Crystal, Symmetry, System, Method, Remark, Result
"Ni–Ti–Mo amorphous alloy (42 at.% Ni, 41 at.% Ti and 17 at.% Mo)", -, -, ML-DFT-r2SCAN, a learned potential made the glass, formation energy -0.14 eV/atom
I4/mmm SnF4(001) covered by P6/mmm TaB2(10-11), -, -, ML-r2SCAN+rVV10, this method failed a lab check, work of separation 0.72 J/m²
P31c Si3N4(10-10) covered by Fm-3m Mg2Sn(111), -, -, ML-r2SCAN+rVV10, this method failed a lab check, work of separation 2.05 J/m²
Mg4SeO3, Pmn21, Ga on Mg's site, ML-r2SCAN+rVV10 with HSE06 band edges, further charges may be stable, transition level above valence band (+1/0) 3.84 eV
Mn3Be6Ge4RuAu2, P-6m2, -, ML-DFT-PBEsol, -, phonon-limited resistivity at 300 K 37.3 μΩ cm
CaYCuS3, Cmcm, -, ML-DFT-r2SCAN, without LO-TO splitting, top optical phonon 306 cm-1
Pnma LaAsTe(101) covered by P6/mmm YSi2(10-11), -, -, ML-r2SCAN+rVV10, this method failed a lab check, work of separation 0.74 J/m²
Y2GaS, P63/mmc, -, ML-r2SCAN+rVV10, -, predicted band gap 0.00 eV
(30-32) Ca3AsBi2 surface, P-62m, -, an ML model of the study of adsorption in HSE06+D4 (starting from r2SCAN's structures), -, adsorption energy of S by HSE06+D4 -1.47 eV
a-Sr0.53Si0.38Ti0.09Ox, -, -, ML-DFT-HSE06, a learned potential made the glass, predicted gap with tail states 4.89 eV
SrTi2O6, P-31m, -, ML-DFT-r2SCAN, -, bulk modulus 113 GPa
"Ia-3 Ho2O3(100) on Fd-3m Ge(110), fit 2", -, -, ML-r2SCAN+rVV10 with HSE06 band edges, 4f levels left out, valence offset (film less substrate) -3.51 eV
CaPtO3, R-3, "(0001) surface, from the bulk band edges", ML-r2SCAN+U, -, ionization energy 3.51 eV
a-Al2O3 with a crystalline RuV overlayer, -, -, ML-DFT-r2SCAN, a learned potential made the glass; this method failed a lab check, effective work function 4.37 eV
(010) Lu6Mn3Te2Se6S4 surface, Cc, from the bulk band edges, ML-DFT-HSE06, -, ionization energy 5.97 eV
Ba2MgSnSe5, Cmc21, temperature: 300 K, ML-r2SCAN+rVV10, -, isotopically pure lattice thermal conductivity 0.99 W/(m K)
Zr3Si2/diamond(001) interface, -, -, ML-r2SCAN with HSE06 band edges, this method failed a lab check, electron barrier 3.95 eV
"a-Si-Y-B-Al-O-N (cation ratio Si:Y:B:Al = 59:25:9:7, N/(N+O) = 0.25)", -, -, ML-r2SCAN with HSE06's shift, a learned potential made the glass; this method failed a lab check, predicted Tauc gap 5.15 eV
(15-2) ordered Sn0.25Ge0.625Si0.125 surface, C2/m, from the bulk band edges, ML-DFT-r2SCAN, -, ionization energy 4.63 eV
La2Sn5/In2AsP(001) interface, -, -, ML-DFT-r2SCAN, -, interface energy -0.12 J/m²
P63/mmc Ta2GaC(0001) on R-3c AlF3(01-12), -, -, ML-r2SCAN+rVV10 with HSE06 band edges, this method failed a lab check, electron barrier 2.99 eV
Mo2RuAl, Immm, -, ML-DFT-r2SCAN, -, bulk modulus 244 GPa
In2YOsO7, Cmmm, -, ML-DFT-r2SCAN, -, shear modulus 81 GPa
monolayer GaSe on ZrN(100), -, -, ML-r2SCAN+rVV10 with HSE06 band edges, this method failed a lab check, electron barrier 0.47 eV
Mg2InBSe4, I-4, magnesium vacancy, ML-r2SCAN with HSE06 band edges, further charges may be stable, transition level above valence band (0/-1) 0.46 eV
Bi2Te2Se, R3m, -, ML-r2SCAN+rVV10, -, hole mass 0.39 m_e
ZrMnGaS4, Fd-3m, -, ML-DFT-HSE06, -, predicted band gap 0.00 eV
As4Se2S3, C2/c, -, ML-r2SCAN+rVV10, -, mean electron mass 0.57 m_e
Ag2HfTiTe5, Cmcm, -, ML-DFT-r2SCAN, -, energy of formation -0.57 eV/atom
a-Si0.6La0.22B0.18Ox, -, -, ML-DFT-r2SCAN, a learned potential made the glass, static dielectric constant 7.6
Ti2Al6Si, C2/m, -, ML-DFT-r2SCAN, -, shear modulus 78 GPa
"Zn0.1875Cd0.8125Se/Zn0.5Mg0.5Se0.5Te0.5 heterojunction, coherently strained to (001)-oriented Zn0.375Cd0.625Se", -, -, ML-HSE06 + SOC, this method failed a lab check, electron barrier from the first layer into the second 1.13 eV